Machine-learning estimates.

ML-r²SCAN gives In7LaP4N4 [I212121, No. 24] an elastic shear modulus of 37 GPa.
ML-r²SCAN with HSE06 band edges predicts that the AlGaAs2(110)–ScCu interface (remark: this method failed a lab check) has a Schottky barrier height for electrons of 0.6 eV.
ML-HSE06 gives Hf(In) in tetragonal In2S3 (remark: further charges may be stable) a charge-state transition level (+1/0) referenced to the VBM of 1.9 eV.
ML-r²SCAN+rVV10 with HSE06 band edges predicts that an AlInP2(112) [zincblende (110)]/BaSnO3(110) junction, fit 2 has a valence band offset ΔEv (positive if lower in BaSnO3) of 2.7 eV.
ML-HSE06 predicts that a (11-1)-oriented Ta8Ag7NaO24 surface [Pm, No. 6] (from the bulk band edges) has an ionization potential of 7.1 eV.
ML-r²SCAN+rVV10 gives amorphous zirconium barium oxide (Zr0.71Ba0.29O1.71) (remark: a learned potential made the glass) an E_form of -3.6 eV per atom.
ML-HSE06+SOC predicts that the In0.625Al0.375As0.875P0.125/In0.6875Al0.3125As0.6875P0.3125 interface, strained to InP (001) (remark: this method failed a lab check) has a valence band offset ΔEv (positive if lower in In0.6875Al0.3125As0.6875P0.3125) of 0.0 eV.
ML-r²SCAN+rVV10 predicts that Nb2Cu2S5 [C2/m, No. 12] has an estimated energy band gap of 0.0 eV.
ML-r²SCAN+rVV10 with HSE06 band edges gives monolayer Bi2Se3 contacted by Au(100) (remark: this method failed a lab check) a Schottky barrier height for electrons of -0.7 eV.
ML-r²SCAN+U and HSE06 predicts that Be2B6O11 [P1] has a clamped-ion dielectric permittivity ε(∞) of 2.9.
an ML model of a dielectric-dependent hybrid+SOC gives the PbZrO3/KTa0.5Nb0.5O3 interface, strained to KNbO3 (001) (remark: this method failed a lab check) a valence band offset ΔEv (positive if lower in KTa0.5Nb0.5O3) of 0.9 eV.
ML-r²SCAN predicts that Hg7Be21ScHSe28S [P-43m, No. 215] has an isotropic average of the lattice thermal conductivity tensor at 300 K without isotopic disorder (phonon Boltzmann equation, r2SCAN meta-GGA) of 4 W/m-K.
ML-r²SCAN+rVV10 gives amorphous In66Zn22Sn8Zr4 oxide (remark: a learned potential made the glass) a density ρ of 6.6 g cm⁻³.
ML-r²SCAN+rVV10 gives RbMo4N5 [P4/mmm] an elastic shear modulus of 89 GPa.
ML-r²SCAN, quasi-harmonic to first order predicts that CuY2Si [P21/m] has an average linear CTE at 300 K (r2SCAN) of 11 ×10⁻⁶ K⁻¹.
ML-r²SCAN gives one iron and one manganese atom with their lattice sites swapped in Fe2Mn13 [P-1, No. 2] (charge: 0) a formation energy of a pair of neighbouring anti-site defects of -0.3 eV.
ML-PBEsol gives GaNbCo2 [Pm, No. 6] a resistivity ρ at 300 K of 80 μΩ·cm.
ML-r²SCAN gives Co-B-Fe-Hf metallic glass (26 at.% B, 14 at.% Fe and 8 at.% Hf, balance Co) (remark: a learned potential made the glass; the modulus is about 15% above a fully relaxed glass's) a Young's modulus of 188 GPa.
ML-r²SCAN predicts that Mn3Si2Ge4Os6 [P312, No. 149] has a ΔEf of -0.1 eV per atom.
ML-r²SCAN gives PdRhBa3 [P21/m, No. 11] an estimated energy band gap of 0.0 eV.
ML-r²SCAN+D3 gives a-Se-Ga-Ge (31 at.% Ga and 13 at.% Ge, balance Se) (remark: a learned potential made the glass) an estimated Eg excluding tail states of 1.9 eV.
ML-r²SCAN gives K4MoO2N2 [P-1] a ΔEf of -1.2 eV per atom.
ML-r²SCAN+rVV10 predicts that a-Al31.1Hf12.1O28.4N28.4 (remark: a learned potential made the glass) has a Young's modulus of 180 GPa.
ML-r²SCAN on a learned potential's paths predicts that Mn migration by the interstitial mechanism in Mn3VSe6 [R-3] (path: the easiest) has a migration energy of 0.7 eV.
ML-r²SCAN gives amorphous tantalum germanium lanthanum titanium oxide (Ta0.63Ge0.15La0.13Ti0.09O2.25) (remark: a learned potential made the glass) a static relative permittivity of 18.
ML-r²SCAN gives BaNi6In12 [R-3m] a plasma energy of 3.1 eV.
ML-HSE06 predicts that Al2AmCeO8 [R32, No. 155] has an estimated energy band gap of 2.0 eV.
ML-r²SCAN predicts that Fe2ZnGeN4 [I212121, No. 24] has a ΔEf of -0.2 eV per atom.
ML-r²SCANh predicts that ReK3O4 [I-42m, No. 121] has a clamped-ion dielectric permittivity ε(∞) of 2.7.
an ML model of a dielectric-dependent hybrid+SOC predicts that the SrSn0.75Ti0.25O3/Ca0.5Pb0.5Zr0.5Hf0.5O3 interface, strained to Ba0.5Ca0.5Zr0.75Ti0.25O3 (001) (remark: this method failed a lab check) has a conduction band offset ΔEc (positive if lower in SrSn0.75Ti0.25O3) of 0.8 eV.
an ML model of a dielectric-dependent hybrid+SOC gives the BaTiO3/LaInO3 interface, strained to SrTiO3 (001) (remark: this method failed a lab check) a conduction band offset ΔEc (positive if lower in BaTiO3) of 1.7 eV.
ML-HSE06 predicts that a (001)-oriented SnZr2O6 surface [Pbcn, No. 60] (from the bulk band edges) has an ionization potential of 8.4 eV.